Machine-learning estimates, not calculations

We ran surrogate HSE06 on the 1NN complex of S substituting for C with substitutional Cl on the C site in 3C-SiC (remark: shallow levels aren't counted) and found that its location of ε(+2/+1) above the valence band edge is 1.95 eV. When a complex of the Mo-on-Ca substitution and the Ge-on-Ca substitution at nearest-neighbour separation in fluorite CaF2 is calculated with ML-HSE06, the complex binding energy for total charge +3 is -0.25 eV. We ran ML-estimated HSE06 on C occupying one O site paired with Te on the O sublattice at nearest-neighbour distance in α-quartz SiO2 (P3221) and found that its energy released by the reaction C_O(-2) + Te_O(0) → C_O–Te_O(-2) is 1.56 eV. We ran estimated HSE06 on Te on Ge's site next to a vacancy of Ge in diamond-cubic Ge and found that its stabilization energy of the pair in Te_Ge(+2) + v_Ge(-4) → Te_Ge–v_Ge(-2) is 2.7 eV. When the As_N–V_N complex carrying total charge +3 in wurtzite GaN is calculated with ML-r2SCAN, the migration barrier is 3.13 eV. When the O_Zr-O_i pair in Hf0.5Zr0.5O2 in hafnia's polar orthorhombic form, with Hf and Zr in alternate (001) planes is calculated with ML-HSE06 (remark: shallow levels aren't counted), the thermodynamic charge transition level (-4/-6) from the valence band is 4.48 eV. We ran ML-estimated r2SCAN on the interstitial I atom [-1] in HfO2 (P21/c) (monoclinic) and found that its diffusion barrier is 1.69 eV. When Be on Al's site next to N on O's site in sapphire (Al2O3) is calculated with estimated HSE06 (remark: shallow levels aren't counted), the transition level for -1/-2 relative to the VBM is 3.9 eV. When interstitial vanadium diffusion in monoclinic ZrO2 (P21/c, #14) (2+ charge state) is calculated with ML-estimated r2SCAN, the migration barrier is 2.7 eV. We ran surrogate HSE06 on an O interstitial beside a S atom occupying an O site in β-Ga2O3 and found that its neutral-state association energy is 0.58 eV. We ran ML-estimated HSE06 on a lithium interstitial beside substitutional silver on the germanium sublattice in zinc-blende SiGe (an ordered alloy) (remark: shallow levels aren't counted) and found that its transition level above valence band (+1/0) is 0.11 eV. When a nearest-neighbor pair of Y at a La site and Nb replacing a La atom in hexagonal La2O3 is calculated with ML-HSE06 (remark: shallow levels aren't counted), the ε(+2/+1) referenced to the valence band edge is 3.71 eV. When the 1NN complex of one K atom in an interstitial position with the N monovacancy in 2H-AlN is calculated with ML-estimated HSE06 (remark: shallow levels aren't counted), the transition level for +1/0 relative to the VBM is 3.68 eV. We ran estimated hybrid DFT (HSE06) on S on N's site next to interstitial vanadium (V, which isn't a vacancy) in h-BN (P63/mmc) and found that its binding energy (positive if they attract) (S_N(+1) + vanadium_i(+2) → S_N–vanadium_i(+3)) is -1.88 eV. We ran surrogate HSE06 on the Co_i defect as a nearest neighbour of In on the Zn sublattice in wurtzite ZnO and found that its binding energy when E_F lies at the valence band's top is -1.41 eV. We ran ML-HSE06 on the 1NN complex of the In monovacancy with substitutional Na on the In site in bixbyite In2O3 (Ia-3) (remark: shallow levels aren't counted) and found that its ε(+1/0) referenced to the valence band edge is 0.85 eV.